# Estimates from a network trained on simulations for possibly hypothetical materials

ML-GGA-PBEsol predicts that hexagonal niobium germanide Nb2Ge (space group P6222, no. 180) has an estimated band gap E_g of 0.00 eV.
ML-PBEsol+U predicts that Zn2GeO4 (space group I41/amd) has a static relative permittivity of 11.9.
ML-r2SCAN+rVV10 gives a triclinic Pt4H7N8NaSe3(001) slab (space group P-1, no. 2) (from the bulk band edges) a VBM depth below vacuum of 4.37 eV.
ML-r2SCAN+rVV10 with HSE06 band edges predicts that R-3m Sb2Te3(0001) on F-43m GaAs(111)B has a VBO (Sb2Te3 − GaAs) of -0.46 eV.
ML-r²SCAN gives a tetragonal Rh-Pd compound RhPd8(110) slab (space group I4/mmm, no. 139) a WF of 5.01 eV.
ML-r²SCAN predicts that a pair of Sn_Te and Te_Sn antisite defects in orthorhombic iron tin telluride FeSnTe (space group Cmmm, no. 65) (charge: 0) has an antisite pair formation energy (nearby sites) of 0.97 eV.
ML-r²SCAN gives orthorhombic Sm-Ni-Pd-Pt compound Sm7Ni2Pd24Pt9 (space group Pmn21, no. 31) a shear modulus of 54 GPa.
ML-r²SCAN gives melt-quenched amorphous 43.5Ga2O3–41.7In2O3–14.8GeO2 (mol%) (remark: a learned potential made the glass) a DC dielectric constant of 13.4.
ML-r²SCAN gives a pentlandite Co8FeS8(331) slab a WF of 4.78 eV.
ML-r2SCAN+rVV10 gives melt-quenched amorphous Ge49Sb11Se27S13 (remark: a learned potential made the glass) an E_form of -0.06 eV/atom.
ML-HSE06 on a learned potential's paths gives Cr migration by the interstitial mechanism in CrF2 (space group P21/c) (charge: 2, path: the easiest) an activation barrier for hopping of 1.02 eV.
ML-r2SCAN+rVV10 predicts that orthorhombic ordered GaSb0.25P0.75 (space group Amm2, no. 38) has an estimated band gap E_g of 0.42 eV.
an ML model of a dielectric-dependent hybrid + SOC gives β-Al0.25In0.5Ga1.25O3/β-Al0.75In0.5Ga0.75O3 (substrate: β-AlGaO3(−201)) (remark: this method failed a lab check) a VBO (β-Al0.25In0.5Ga1.25O3 − β-Al0.75In0.5Ga0.75O3) of 0.09 eV.
ML-r2SCAN+rVV10 with HSE06 band edges gives the V_S defect in orthorhombic BaGa2Se2S2 (space group Cccm, no. 66) (remark: further charges may be stable) an E(+/0) - E_VBM of 1.27 eV.
ML-HSE predicts that tetragonal Zn4Se2AsF (space group I-4, no. 82) has an estimated band gap E_g of 1.66 eV.
ML-r²SCAN gives LuAl2V3O12 (space group Pmmm) a static relative permittivity of 11.7.